Estimated by a model fitted to DFT

| crystal | space group | case | functional | result |
|---|---|---|---|---|
| ZnS | F-43m | Ni migration by the vacancy mechanism, zinc-blende, on Zn's site, paired with a vacancy of Zn, charge 0 | surrogate HSE06 | migration barrier 1.61 eV |
| CdTe | - | N_Te bound to a nearest-neighbour Te vacancy in the +1 charge state, zinc-blende | ML-r2SCAN | kinetic barrier to long-range diffusion 1.54 eV |
| ZrO2 | P42/nmc | I migration by the interstitial mechanism, tetragonal, charge +1 | surrogate r2SCAN | rate-limiting migration barrier 1.15 eV |
| BAs | - | Ca on B moving with a neighbouring V_B [+2], zinc-blende | ML-predicted HSE06 | hopping barrier for long-range diffusion 3.61 eV |
| 3C-SiC | - | Zr_Si bound to a nearest-neighbour Si vacancy with charge +1 | surrogate r2SCAN | diffusion barrier 5.97 eV |
| LiTaO3 | - | H in interstitial configuration in the -1 charge state, rhombohedral | estimated HSE06 | hopping barrier for long-range diffusion 0.77 eV |
| Ge | Fd-3m | Ru on interstitial sites in the +2 charge state, diamond-cubic | estimated r2SCAN | migration barrier 0.89 eV |
| rhombohedral YOF | - | Ru(i) carrying total charge 0 | estimated r2SCAN | hopping barrier for long-range diffusion 1.59 eV |
| C | - | Zr on the C site paired with a C vacancy, q = -2, diamond-cubic | ML-predicted r2SCAN | activation energy for migration 8.06 eV |
| TiO2 | P42/mnm | Se_i carrying total charge +6, rutile | surrogate HSE06 | migration enthalpy 1.22 eV |
| Si | - | +2 state of Re on the Si site paired with a Si vacancy, diamond-cubic | estimated HSE06 | migration enthalpy 2.13 eV |
| SiO2 | P3221 | diffusing As interstitials carrying total charge 0, α-quartz | estimated r2SCAN | migration energy 0.66 eV |
| AlN | - | substitutional Ga on the N sublattice diffusing with a N vacancy with charge +1, wurtzite | ML-estimated r2SCAN | activation energy for migration 4.35 eV |
| Sc2O3 | Ia-3 | +2 state of Fe in interstitial configuration, bixbyite | surrogate r2SCAN | migration barrier 1.5 eV |
| ZnO | - | diffusing Cu interstitials with charge +2, wurtzite | surrogate r2SCAN | migration barrier 0.53 eV |
| rock-salt MgO | - | Nb substituting Mg and migrating via a Mg vacancy carrying total charge +1 | ML-estimated r2SCAN | diffusion barrier 3.4 eV |